{"formula": "Mg10Ti3Be6Ga6", "sg": "P21", "xc": "ML-r²SCAN, from the Fermi surface", "mean plasma frequency [eV]": 2.41}
{"formula": "(100) YHf₄TaGe₄ surface", "sg": "No. 8", "xc": "ML-r2SCAN", "work function [eV]": 3.52}
{"formula": "CrB on InAlAs₂(001)", "xc": "ML-r²SCAN with HSE06 band edges", "remark": "this method failed a lab check", "electron barrier [eV]": 0.56}
{"formula": "Sr2Ca2Ti7W12O40", "sg": "I222", "xc": "ML-r2SCAN", "electronic permittivity": 8.2}
{"formula": "Te in Cu at 650 K", "xc": "ML-r2SCAN", "free energy of segregation to grain boundaries [eV]": -0.94}
{"formula": "Tl₂HgS₂", "sg": "No. 2", "case": "interstitial Tl diffusion, ion charge: 3, path: the easiest", "xc": "ML-HSE06 on a learned potential's paths", "migration barrier [eV]": 0.27}
{"formula": "KCaLaF₆", "sg": "No. 63", "xc": "ML-r2SCAN", "formation energy [eV per atom]": -3.91}
{"formula": "CdBiO₂Cl", "sg": "No. 62", "xc": "ML-r2SCAN", "static dielectric constant": 17.9}
{"formula": "interface of β-Al₁.₅Ga₀.₅O₃ with β-AlGaO₃ grown on β-AlIn₀.₂₅Ga₀.₇₅O₃(001)", "xc": "an ML model of a dielectric-dependent hybrid+SOC", "remark": "this method failed a lab check", "hole barrier from the first layer into the second [eV]": -0.17}
{"formula": "(001) Ba₂CuO₃ surface", "sg": "No. 70", "xc": "ML-r2SCAN", "ionization potential [eV]": 2.38}
{"formula": "cubic InAs(110)/antiperovskite Sr₃BiN(110)", "xc": "ML-r²SCAN+rVV10 with HSE06 band edges", "valence offset (film less substrate) [eV]": -0.75}
{"formula": "BaLaSe₂", "sg": "No. 123", "xc": "ML-r²SCAN+rVV10", "plasma frequency [eV]": 3.98}
{"formula": "K₂MgO₂", "sg": "No. 212", "xc": "ML-r2SCAN", "electronic permittivity by r2SCAN": 2.78}
{"formula": "Zr8FeGa2", "sg": "C2/m", "case": "(11-2) surface", "xc": "ML-r2SCAN", "surface energy [J/m²]": 1.68}
{"formula": "GeSb2O5", "sg": "Pnma", "xc": "ML-r²SCAN+U and PBEsol+U", "static dielectric constant": 13.7}
{"formula": "RbNpSbO6", "sg": "Imma", "xc": "ML-r2SCAN", "hole mass [m_e]": 23.6}
{"formula": "KBiS₂", "sg": "No. 227", "xc": "ML-r2SCAN", "electronic permittivity by r2SCAN": 7.16}
{"formula": "bilayer of BaPSe₃", "xc": "ML-r²SCAN+rVV10", "remark": "this method failed a lab check", "work of separation [J/m²]": 0.252}
{"formula": "interface of Al₀.₃₇₅Ga₀.₆₂₅As₀.₉₃₇₅P₀.₀₆₂₅ with Zn₀.₉₃₇₅Mg₀.₀₆₂₅Se grown on GaAs(110)", "xc": "ML-HSE06+SOC", "remark": "this method failed a lab check", "hole barrier from the first layer into the second [eV]": 0.83}
{"formula": "(110) Sr₃In₇Sn₄ surface", "sg": "No. 71", "xc": "ML-RPBE", "adsorption energy of CH3 by RPBE [eV]": 0.88}
{"formula": "B₀.₅₆Hf₀.₃₈Al₀.₀₆O₁.₆₉ glass", "xc": "ML-r²SCAN+rVV10", "remark": "a learned potential made the glass", "Young's modulus [GPa]": 86}
{"formula": "Hf₁₄Sb₃Rh₃", "sg": "No. 194", "xc": "ML-r2SCAN", "plasma frequency [eV]": 2.16}
{"formula": "Cu₂OsO₄", "sg": "No. 141", "xc": "ML-r²SCAN+U", "shear modulus [GPa]": 39.0}
{"formula": "RuBi4", "sg": "P4/nbm", "case": "(111) surface", "xc": "ML-r2SCAN", "work function [eV]": 4.01}
{"formula": "interface of InP with In₀.₃₁₂₅Al₀.₅₆₂₅Ga₀.₁₂₅P grown on GaAs(001)", "xc": "ML-HSE06+SOC", "remark": "this method failed a lab check", "electron barrier from the first layer into the second [eV]": 0.23}
{"formula": "HgPbS3", "sg": "Pnma", "case": "(010) surface, from the bulk band edges", "xc": "ML-r2SCAN", "ionization potential [eV]": 5.29}
{"formula": "P₂₇S₄₃Te₃₀ glass", "xc": "ML-r²SCAN with HSE06's shift", "remark": "a learned potential made the glass; this method failed a lab check", "estimated Tauc gap [eV]": 1.14}
{"formula": "NaGa₅S₈", "sg": "No. 111", "xc": "ML-HSE06", "estimated band gap [eV]": 2.76}
{"formula": "BeAu on AlGaN₂(10-10)", "xc": "ML-r2SCAN", "interface energy [J/m²]": 0.43}
{"formula": "(30-1) SbZr₆N₃ surface", "sg": "No. 11", "xc": "ML-r2SCAN", "surface energy [J/m²]": 1.39}
{"formula": "Pd₄AuBi", "sg": "No. 12", "xc": "ML-r2SCAN", "formation energy [eV per atom]": -0.17}
{"formula": "crystalline Sc₃Zr deposited on a-HfSiO₄", "xc": "ML-r2SCAN", "remark": "a learned potential made the glass", "unrelaxed work of separation [J/m²]": 3.80}